## monoclinic Sr2CaAs2 (space group P21/c, No. 14)
ML-r2SCAN+rVV10 results
hole mass: 2.42 m_e

## glassy GeSiSeS (atomic ratio Ge:Si:Se:S = 6:13:63:18)
ML-DFT-r2SCAN results
remark: a learned potential made the glass
static dielectric constant: 6.34

## monoclinic Ga3AlN4 (space group Cm, No. 8)
ML-GW (G₀W₀@HSE06) results
predicted band gap: 4.41 eV

## orthorhombic FeSb2S4 (space group Pnma, No. 62), (210) slab, from the bulk band edges
ML-r2SCAN+rVV10 results
ionization energy: 4.93 eV

## tetragonal RbFeO2 (rubidium ferrite) (space group P41212, No. 92), pair of Fe_Rb and Rb_Fe antisite defects, charge: 0
ML-r2SCAN+U results
energy to exchange two nearby atoms: 4.47 eV

## orthorhombic Na3Ca2Cl7 (space group Cmc21, No. 36), (100) slab
ML-DFT-r2SCAN results
ionization energy: 7.37 eV

## K0.5Na0.5TaO3/K0.5Ag0.5Ta0.25Nb0.75O3 on SrTiO3(001)
an ML model of a dielectric-dependent hybrid + SOC results
remark: this method failed a lab check
hole barrier from the first layer into the second: -0.66 eV

## Sn/CdSe(0001)
ML-DFT-r2SCAN results
interface energy: 0.22 J/m²

## glassy Hf23.2Si5.8Sc5.1O65.8
ML-r2SCAN+rVV10 results
remark: a learned potential made the glass
Young's modulus: 132 GPa

## monoclinic SiGe2Mo6O15 (space group C2/m, No. 12)
ML-DFT-HSE06 results
predicted band gap: 2.18 eV

## cubic PbS (lead(II) sulfide) (space group Fm-3m, No. 225), point defect N_S
ML-r2SCAN+rVV10 with HSE06 band edges results
remark: further charges may be stable
transition level above valence band (0/-1): 0.00 eV

## BaSm2ZnO5 (space group Pnma)
ML-DFT-r2SCAN results
static permittivity: 21.7

## tetragonal LaPd2AlSb (space group I4mm, No. 107)
ML-DFT-r2SCAN results
predicted band gap: 0.00 eV

## interface between largely disordered LaSi and a-Al2O3, with 7 interfacial O atoms per nm²
ML-DFT-r2SCAN results
remark: a learned potential made the glass
unrelaxed work of separation: 2.59 J/m²

## monoclinic Pt5Bi8I3 (space group C2/m, No. 12)
ML-DFT-HSE06 results
predicted band gap: 0.00 eV

## Na3AgO2(110) on top of Ge(100)
ML-r2SCAN+rVV10 with HSE06 band edges results
valence offset (film less substrate): -1.52 eV

## cubic MnCaAs (space group F-43m, No. 216), (210) slab
ML-RPBE results
adsorption energy of C by RPBE: 3.24 eV

## monoclinic Ag5ZnIn6 (space group C2/m, No. 12)
ML-DFT-r2SCAN results
bulk modulus: 66 GPa

## Tl3AsTe3 (space group Pmn21)
ML-r2SCAN and r2SCAN+rVV10 results
electronic permittivity: 14.2

## KAuO2(010) on top of NbRuSb(100)
ML-r2SCAN+rVV10 with HSE06 band edges results
valence offset (film less substrate): -1.26 eV

## tetragonal Ba2OTe (space group P4/nmm, No. 129), point defect Cl_O
ML-r2SCAN+rVV10 with HSE06 band edges results
remark: further charges may be stable
transition level above valence band (+1/0): 2.62 eV

## Sr2Pb2HfTi3O12 (space group P-1), (11-1) surface
ML-DFT-r2SCAN results
surface energy: 0.97 J/m2

## ZrNi3 on Si(111), with segregated S
ML-r2SCAN with HSE06 band edges results
remark: this method failed a lab check
electron barrier: 0.45 eV

## Mo3TeS5 (space group Fmmm), at 300 K
ML-r2SCAN+rVV10 results
isotopically pure lattice thermal conductivity: 36 W/(m K)

## orthorhombic Zr5Sc3B3PC3 (space group Pmmn, No. 59)
ML-DFT-HSE06 results
predicted band gap: 0.00 eV

## tetragonal NaCd12In7Bi5 (space group I-42d, No. 122), neutral point defect V_Bi, bismuth chemical potential at its upper limit
ML-DFT-r2SCAN results
defect formation energy: 0.88 eV

## interface between HfNi and a-ZrO2
ML-DFT-r2SCAN results
remark: a learned potential made the glass; this method failed a lab check
effective work function: 3.73 eV

## PdSn3/SiGe(100)
ML-r2SCAN with HSE06 band edges results
remark: this method failed a lab check
electron barrier: 0.77 eV

## trigonal BaCo2PtSe6 (space group P-31m, No. 162), (10-10) slab
ML-DFT-r2SCAN results
adsorption energy of OOH by r2SCAN: 3.41 eV

## interface between Mo3Si and a-ZrO2, with 4.5 interfacial O atoms per nm²
ML-DFT-r2SCAN results
remark: a learned potential made the glass; this method failed a lab check
effective work function: 4.36 eV

## a-Al0.6Pr0.4O1.5/SiGe3 interface
ML-r2SCAN with hybrid band edges results
remark: a learned potential made the glass; this method failed a lab check; 4f levels left out
electron barrier: 2.59 eV

## tetragonal GeWO5 (space group I4/mmm, No. 139)
ML-DFT-r2SCAN results
energy of formation: -1.93 eV/atom